# Machine-learning estimates for possibly hypothetical materials (not simulated directly)

[ML-r2SCAN+rVV10] BaMn2Bi2 in I4/mmm, (001) surface: ionization energy = 1.79 eV
[ML-DFT (r2SCAN)] TaThLuN4(110) surface in Cmc2_1: ionization energy = 4.11 eV
[ML-DFT (r2SCAN)] PbCs2O3(131) surface in C2/c: ionization energy = 4.03 eV
[ML-r2SCAN+rVV10] ordered Rb0.25K0.75Cu3Se2(001) surface in Pmn2_1: ionization energy = 2.15 eV
[ML-DFT (r2SCAN)] scheelite-type rubidium periodate(001) surface: ionization energy = 7.76 eV
[ML-r2SCAN+rVV10] LiTlThS3 in Cmcm, (011) surface: ionization energy = 5.59 eV
[ML-DFT (r2SCAN)] Be2Na3SbS6(131) surface in C2/m: ionization energy = 5.55 eV
[ML-DFT (r2SCAN)] magnesium oxide (MgO) in P6_3/mmc, (0001) slab: ionization energy = 5.70 eV
[ML-DFT (r2SCAN)] Ni2CO4 in Pnma, (100) surface: ionization energy = 5.63 eV
[ML-DFT (r2SCAN)] dicalcium silicate (Ca2SiO4) in Pnma, (100) slab: ionization energy = 4.49 eV
[ML-r2SCAN+D4] InGa3Ge2Se8 in P21/m, (10-2) surface: ionization energy = 5.44 eV
[ML-DFT (r2SCAN)] NdRbO2(0001) surface in P6_3/mmc (remark: 4f levels left out): ionization energy = 1.78 eV